Estimates, from a fitted model

Columns: ML-estimated Debye temperature [K]; ML-estimated highest optical mode frequency [cm⁻¹]
Ag0.82Sn0.18 = 196 150
DySb12Ru4 = 262 240
TiRe3O8 = 526 800
BAs0.9P0.1 = 673 770
La3(Si3Fe4)2 = 421 390
Au0.08Pd0.92 = 266 210
NbSiAu = 333 420
Nd0.2Ce0.8 = 138 160
Ce3Co4Ge4 (space group Immm, no. 71) = 307 280
MgSi2(BS4)2 (space group Pnma) = 362 810
TlAg2Pd = 172 150
Ba0.8Lu0.2Ir2 = 165 230
Cs2SiPd3 = 137 420
LuSr4P2 = 199 230
Mn9Cu2Sn10 = 286 240
SrCd9Ni2P8 = 264 330
DyMg4Cu = 301 280
V2IrSb = 299 250
Mn2.15Ni0.4B2Ir4.6 = 319 500
Ta0.96Zr0.04 = 261 200
Ti2Al = 492 350
EuGe4Au2 = 190 230
Tl2MnV2O6Cl2 = 223 950
LaRu2Sn3 = 265 240
Dy2Pt2O7 = 403 680
Ga0.5917Sn0.0183Ni0.46Fe0.93 = 352 270
DySiPd2 = 263 310
CeAs2N2 = 349 670
NbTe3.85Mo0.15Cl4O = 162 690
FeMo2PCl4O8 = 254 1200
C2Se3O = 132 1800
CeSnPd3 = 205 220